an ML model of a dielectric-dependent hybrid + spin-orbit coupling gives the SrGeO₃/SrHfO₃ heterojunction on Ba₀.₅Pb₀.₅Sn₀.₅Ti₀.₅O₃(001) (remark: this method failed a lab check) a conduction band step from SrGeO₃ to SrHfO₃ of 3.66 eV.
an ML model of a dielectric-dependent hybrid + spin-orbit coupling predicts that the SrZrₓHf₁₋ₓO₃ (x = 0.25)/KNbO₃ heterojunction on BaZr₀.₇₅Hf₀.₂₅O₃(001) (remark: this method failed a lab check) has a conduction band step from SrZr₀.₂₅Hf₀.₇₅O₃ to KNbO₃ of -2.82 eV.
an ML model of a dielectric-dependent hybrid + spin-orbit coupling predicts that SrGeO3/PbSnO3 on SrTiO3(001) (remark: this method failed a lab check) has a conduction band step from SrGeO₃ to PbSnO₃ of 1.51 eV.
an ML model of a dielectric-dependent hybrid + spin-orbit coupling gives the SrZrₓSn₁₋ₓO₃ (x = 0.75)/NaSbO₃ heterojunction on BaZrO₃(001) (remark: this method failed a lab check) a conduction band step from SrZr₀.₇₅Sn₀.₂₅O₃ to NaSbO₃ of -3.67 eV.
an ML model of a dielectric-dependent hybrid + spin-orbit coupling gives β-AlGaO3/β-Al0.75Ga1.25O3 on β-Al1.25In0.5Ga0.25O3(010) (remark: this method failed a lab check) a conduction band step from β-AlGaO₃ to β-Al₀.₇₅Ga₁.₂₅O₃ of -0.30 eV.
an ML model of a dielectric-dependent hybrid + spin-orbit coupling gives the AgNbO₃/PbSnO₃ heterojunction on LaAl₀.₇₅Ga₀.₂₅O₃(001) (remark: this method failed a lab check) a conduction band step from AgNbO₃ to PbSnO₃ of 0.83 eV.
an ML model of a dielectric-dependent hybrid + spin-orbit coupling gives the β-Ga₂O₃/β-Sc₀.₇₅Y₀.₅Ga₀.₇₅O₃ heterojunction on β-Al₀.₅Ga₁.₅O₃(001) (remark: this method failed a lab check) a conduction band step from β-Ga₂O₃ to β-Sc₀.₇₅Y₀.₅Ga₀.₇₅O₃ of 1.55 eV.
an ML model of a dielectric-dependent hybrid + spin-orbit coupling gives the KTaO₃/K₀.₅Ag₀.₅Ta₀.₂₅Nb₀.₇₅O₃ heterojunction on LaScO₃(001) (remark: this method failed a lab check) a conduction band step from KTaO₃ to K₀.₅Ag₀.₅Ta₀.₂₅Nb₀.₇₅O₃ of -0.51 eV.
an ML model of a dielectric-dependent hybrid + spin-orbit coupling predicts that NaTa0.5Nb0.5O3/SrHfO3 on KNbO3(001) (remark: this method failed a lab check) has a conduction band step from NaTa₀.₅Nb₀.₅O₃ to SrHfO₃ of 2.42 eV.
an ML model of a dielectric-dependent hybrid + spin-orbit coupling predicts that the PbTiO₃/YGaO₃ heterojunction on PrScO₃(001) (remark: this method failed a lab check) has a conduction band step from PbTiO₃ to YGaO₃ of 1.98 eV.
an ML model of a dielectric-dependent hybrid + spin-orbit coupling predicts that the SrZrₓSn₁₋ₓO₃ (x = 0.5)/BaGeO₃ heterojunction on YScO₃(001) (remark: this method failed a lab check) has a conduction band step from SrZr₀.₅Sn₀.₅O₃ to BaGeO₃ of -4.04 eV.
an ML model of a dielectric-dependent hybrid + spin-orbit coupling gives the SrₓCa₁₋ₓSnO₃ (x = 0.5)/NaTaO₃ heterojunction on GdScO₃(001) (remark: this method failed a lab check) a conduction band step from Sr₀.₅Ca₀.₅SnO₃ to NaTaO₃ of -0.09 eV.
an ML model of a dielectric-dependent hybrid + spin-orbit coupling gives the KTaₓNb₁₋ₓO₃ (x = 0.5)/YₓBi₁₋ₓGaO₃ (x = 0.5) heterojunction on PbZrO₃(001) (remark: this method failed a lab check) a conduction band step from KTa₀.₅Nb₀.₅O₃ to Y₀.₅Bi₀.₅GaO₃ of 1.30 eV.
an ML model of a dielectric-dependent hybrid + spin-orbit coupling gives the LaGaₓSc₁₋ₓO₃ (x = 0.75)/KTaO₃ heterojunction on AgTa₀.₂₅Nb₀.₇₅O₃(001) (remark: this method failed a lab check) a conduction band step from LaGa₀.₇₅Sc₀.₂₅O₃ to KTaO₃ of -2.83 eV.
an ML model of a dielectric-dependent hybrid + spin-orbit coupling gives the PbHfₓSn₁₋ₓO₃ (x = 0.25)/YScO₃ heterojunction on PbSnO₃(001) (remark: this method failed a lab check) a conduction band step from PbHf₀.₂₅Sn₀.₇₅O₃ to YScO₃ of 2.33 eV.
an ML model of a dielectric-dependent hybrid + spin-orbit coupling predicts that the Ba₀.₅Pb₀.₅Hf₀.₅Ti₀.₅O₃/YLuO₃ heterojunction on SrZr₀.₅Hf₀.₅O₃(001) (remark: this method failed a lab check) has a conduction band step from Ba₀.₅Pb₀.₅Hf₀.₅Ti₀.₅O₃ to YLuO₃ of 2.70 eV.
an ML model of a dielectric-dependent hybrid + spin-orbit coupling gives β-Al0.5Ga1.5O3/β-Al0.5In0.5GaO3 on β-Al0.5Ga1.5O3(−201) (remark: this method failed a lab check) a conduction band step from β-Al₀.₅Ga₁.₅O₃ to β-Al₀.₅In₀.₅GaO₃ of -0.32 eV.
an ML model of a dielectric-dependent hybrid + spin-orbit coupling predicts that PbZrO3/KTaO3 on LSAT(001) (remark: this method failed a lab check) has a conduction band step from PbZrO₃ to KTaO₃ of -0.52 eV.
an ML model of a dielectric-dependent hybrid + spin-orbit coupling predicts that the SrHfO₃/BaZrₓSn₁₋ₓO₃ (x = 0.5) heterojunction on LaScO₃(001) (remark: this method failed a lab check) has a conduction band step from SrHfO₃ to BaZr₀.₅Sn₀.₅O₃ of 0.26 eV.
an ML model of a dielectric-dependent hybrid + spin-orbit coupling predicts that YScO3/BaHf0.25Ti0.75O3 on Ca0.5Pb0.5ZrO3(001) (remark: this method failed a lab check) has a conduction band step from YScO₃ to BaHf₀.₂₅Ti₀.₇₅O₃ of -3.03 eV.
an ML model of a dielectric-dependent hybrid + spin-orbit coupling gives the KₓAg₁₋ₓNbO₃ (x = 0.5)/KNbO₃ heterojunction on La₀.₅Bi₀.₅Al₀.₅Sc₀.₅O₃(001) (remark: this method failed a lab check) a conduction band step from K₀.₅Ag₀.₅NbO₃ to KNbO₃ of -0.08 eV.
an ML model of a dielectric-dependent hybrid + spin-orbit coupling gives the LaInₓLu₁₋ₓO₃ (x = 0.25)/YAlₓLu₁₋ₓO₃ (x = 0.5) heterojunction on KTaO₃(001) (remark: this method failed a lab check) a conduction band step from LaIn₀.₂₅Lu₀.₇₅O₃ to YAl₀.₅Lu₀.₅O₃ of 0.36 eV.
an ML model of a dielectric-dependent hybrid + spin-orbit coupling predicts that the SrZrO₃/LaₓY₁₋ₓLuO₃ (x = 0.5) heterojunction on BaZrO₃(001) (remark: this method failed a lab check) has a conduction band step from SrZrO₃ to La₀.₅Y₀.₅LuO₃ of 1.38 eV.
an ML model of a dielectric-dependent hybrid + spin-orbit coupling predicts that CaSnO3/KTa0.5Nb0.5O3 on YInO3(001) (remark: this method failed a lab check) has a conduction band step from CaSnO₃ to KTa₀.₅Nb₀.₅O₃ of -0.75 eV.
an ML model of a dielectric-dependent hybrid + spin-orbit coupling gives SrZr0.75Sn0.25O3/Ba0.5Ca0.5Zr0.25Hf0.75O3 on GdScO3(001) (remark: this method failed a lab check) a conduction band step from SrZr₀.₇₅Sn₀.₂₅O₃ to Ba₀.₅Ca₀.₅Zr₀.₂₅Hf₀.₇₅O₃ of -0.41 eV.
an ML model of a dielectric-dependent hybrid + spin-orbit coupling predicts that the PbTiₓGe₁₋ₓO₃ (x = 0.25)/La₀.₅Bi₀.₅Sc₀.₅In₀.₅O₃ heterojunction on NaTa₀.₂₅Nb₀.₇₅O₃(001) (remark: this method failed a lab check) has a conduction band step from PbTi₀.₂₅Ge₀.₇₅O₃ to La₀.₅Bi₀.₅Sc₀.₅In₀.₅O₃ of 1.20 eV.
an ML model of a dielectric-dependent hybrid + spin-orbit coupling gives LaGa0.75Sc0.25O3/LaAl0.5Sc0.5O3 on SrTiO3(001) (remark: this method failed a lab check) a conduction band step from LaGa₀.₇₅Sc₀.₂₅O₃ to LaAl₀.₅Sc₀.₅O₃ of -0.12 eV.
an ML model of a dielectric-dependent hybrid + spin-orbit coupling gives the KTaO₃/LaAlₓIn₁₋ₓO₃ (x = 0.5) heterojunction on BaTiO₃(001) (remark: this method failed a lab check) a conduction band step from KTaO₃ to LaAl₀.₅In₀.₅O₃ of 2.50 eV.
an ML model of a dielectric-dependent hybrid + spin-orbit coupling predicts that the SrHfO₃/KNbO₃ heterojunction on LaInO₃(001) (remark: this method failed a lab check) has a conduction band step from SrHfO₃ to KNbO₃ of -3.05 eV.
an ML model of a dielectric-dependent hybrid + spin-orbit coupling predicts that the NaNbₓSb₁₋ₓO₃ (x = 0.25)/CaSnO₃ heterojunction on Sr₀.₅Pb₀.₅Hf₀.₅Sn₀.₅O₃(001) (remark: this method failed a lab check) has a conduction band step from NaNb₀.₂₅Sb₀.₇₅O₃ to CaSnO₃ of 0.77 eV.
an ML model of a dielectric-dependent hybrid + spin-orbit coupling gives the Ba₀.₅Pb₀.₅Sn₀.₅Ti₀.₅O₃/SrₓCa₁₋ₓHfO₃ (x = 0.5) heterojunction on SrZrO₃(001) (remark: this method failed a lab check) a conduction band step from Ba₀.₅Pb₀.₅Sn₀.₅Ti₀.₅O₃ to Sr₀.₅Ca₀.₅HfO₃ of 1.89 eV.
an ML model of a dielectric-dependent hybrid + spin-orbit coupling gives the KₓAg₁₋ₓNbO₃ (x = 0.5)/KTaO₃ heterojunction on BaTiO₃(001) (remark: this method failed a lab check) a conduction band step from K₀.₅Ag₀.₅NbO₃ to KTaO₃ of 0.59 eV.